# Properties predicted by machine learning for materials that may not exist (not calculations)

compound  symmetry  theory  remark  top zone-centre optical mode [cm⁻¹]
K3P5O14  P31m, #157  ML-r2SCANh  without LO-TO splitting  1344
UTa3O10  Fddd, #70  ML-r2SCAN+U  without LO-TO splitting  944
Sn2BrF3  C2221  ML-r2SCAN  without LO-TO splitting  422
Pb2TiO(ZrO3)2ClF  P2_1, #4  ML-r2SCAN  without LO-TO splitting  821